KZr2Br3Cl3 (C2/m)
functional: ML-r2SCAN+rVV10
formation energy from the elements: -1.89 eV/atom

zinc orthogermanate (Zn<sub>2</sub>GeO<sub>4</sub>) (R-3), migration of the Zn vacancy, ion charge: 2, path: the easiest
functional: ML-r2SCAN on a learned potential's paths
diffusion energy barrier: 0.71 eV

face-centered cubic vanadium metal, Pd in dilute solid solution
functional: ML-r2SCAN
solution enthalpy referenced to the pure solute element: -0.97 eV

(H3O)2TeCl6 (R-3)
functional: ML-r2SCAN+rVV10
m<sub>h</sub>*: 3.9 m₀

InGaSb<sub>2</sub>(100) [zincblende (110)]/hexagonal cadmium sulfide (10-10) heterostructure
functional: ML-r2SCAN+rVV10 with HSE06 band edges
valence-band offset (film minus the substrate): 1.79 eV

crystalline TaW/a-Al<sub>2</sub>O<sub>3</sub> interface
functional: ML-r2SCAN
remark: a learned potential made the glass
work per unit area to separate the interface without relaxation: 3.03 J m-2

Y<sub>3</sub>Rh<sub>8</sub>Pt (R-3m)
functional: ML-r2SCAN
K<sub>0</sub>: 184 GPa

La2Cu7AsS5 (C2/m), (001) surface
functional: an ML model of the study of adsorption in HSE06+D4 (starting from r2SCAN's structures)
E<sub>ads</sub>(S) from HSE06+D4: 0.16 eV

Mg<sub>10</sub>Sc<sub>6</sub>Si<sub>13</sub>N<sub>30</sub> (P1)
functional: ML-r2SCAN
formation energy from the elements: -1.43 eV/atom

ZnTaO<sub>3</sub>F (P-1), Ti<sub>Zn</sub>
functional: ML-HSE06
remark: further charges may be stable
(−/0) thermodynamic transition level above the valence band edge: 5.37 eV

gallium arsenide/Mg<sub>0.4375</sub>Cd<sub>0.5625</sub>S, coherently strained to (001)-oriented Cd<sub>0.5625</sub>Mg<sub>0.4375</sub>S
functional: ML-HSE06 with spin–orbit coupling
remark: this method failed a lab check
conduction-band offset (second layer minus the first layer): 0.05 eV

La2AtIO2 (Cmc21)
functional: ML-r2SCAN+rVV10
CBM effective mass: 2.17 m₀